| compound | space group | method | c-axis hole effective mass [m_e] |
|---|---|---|---|
| ordered Cs$_{0.5}$Na$_{0.5}$GaH$_4$ | R$\bar{3}$m | ML-r2SCAN | 2.41 |
| thallium thorium telluride Tl$_2$ThTe$_3$ | C2/m | ML-r2SCAN | 0.43 |